Read every value below as a machine-learned estimate of what the stated method would give, not as a calculation or measurement. Some random noise has been added.

Note that the surrogate HSE06 pair dissociation energy (energy needed to split the neutral pair into isolated neutral defects) for a single Ni interstitial and the Ni_Zr substitutional defect on neighbouring sites in ZrO2 (P21/c) is 5.21 eV.
Entry for the nearest-neighbour pair of the Ca_Ti substitutional defect and interstitial Mn in anatase TiO2: surrogate HSE06 neutral-pair binding energy = about 4.3 eV.
For the pair binding energy (energy of the isolated neutral defects minus that of the neutral pair) for a complex of the Co_i defect and one O atom in place of a host Te atom at nearest-neighbour separation in CdTe (F-43m), the surrogate HSE06 value is 0.49 eV.
[surrogate HSE06] The binding energy for an adsorbed F atom immediately neighbouring an extra Ru atom on the monolayer in monolayer WS2 (remark: all defects neutral) is about 4.0 eV.
The surrogate HSE06 data give the binding energy (separated minus paired, all defects neutral) for the 1NN complex of the F_As substitutional defect with the Al vacancy in zinc-blende AlAs as 3.4 eV.
If you need the binding energy (energy released when two neutral defects form a neutral pair) for F substituting for O with the Bi-on-O substitution as its nearest neighbour in orthorhombic Si2N2O, surrogate HSE06 gives 2.94 eV.
When one Ta atom in an interstitial position and one Cu atom in an interstitial position in adjacent positions in the Sc2O3 lattice is treated with surrogate HSE06, the neutral binding energy (referenced to the two isolated neutral defects, positive if pairing is favoured) is 0.4 eV.
In surrogate HSE06, the binding energy (neutral pair relative to its separate neutral parts, positive if bound) associated with ZnSe (F-43m) containing Br at a site normally held by Se and a single H interstitial as nearest neighbours is about 1.1 eV.
When Cl at a site normally held by O with a single S interstitial as its nearest neighbour in bixbyite In2O3 is treated with surrogate HSE06, the binding energy (drop in energy from two distant neutral defects to one neutral pair) is 1.2 eV.
Modelling one S atom in place of a host O atom paired with an interstitial Ag atom at nearest-neighbour distance in wurtzite ZnO with surrogate HSE06, one finds that the defect-pair binding energy (all species neutral, positive for attraction) is 0.0 eV.
Based on surrogate HSE06, the binding energy (cost of moving the two defects far apart, all species neutral) for substitutional Y on the In site and an extra Na atom between lattice sites in adjacent positions in the bixbyite In2O3 lattice is estimated at 0.6 eV.
Note on the 1NN complex of substitutional Cd on the Si site with Te on the N sublattice in β-Si3N4: neutral-pair binding energy with surrogate HSE06 is 6.5 eV.
With the surrogate HSE06 functional, the binding energy (drop in energy from two distant neutral defects to one neutral pair) for the Ni-on-Si substitution adjacent to the Zn-on-Si substitution in orthorhombic Si2N2O works out to 1.4 eV.
For a system consisting of F at an interstitial site trapped at a vacant Ga site in zinc-blende GaSb (remark: all defects neutral), the surrogate HSE06 defect-pair binding energy is 1.2 eV.
Our surrogate HSE06 estimate of the neutral binding energy (referenced to the two isolated neutral defects, positive if pairing is favoured) for a single Zr interstitial in the first coordination shell of a single La atom replacing Zn in ZnSe (F-43m) is about 0.1 eV.
Surrogate HSE06 predicts the neutral complex binding energy for a defect pair in monolayer MoSe2 with a single Sn atom replacing Mo next to the Pt adatom to be 2.4 eV.
The surrogate HSE06 prediction for the binding energy of a pair of adjacent defects in θ-Al2O3 comprising the Cr_i defect and a single Pt interstitial (remark: all defects neutral) is about 2.1 eV.
Property: defect-defect binding energy; system: a single S interstitial next to the Ta interstitial in Y2O3 (Ia-3) (remark: all defects neutral); surrogate HSE06 value: about 5.1 eV.
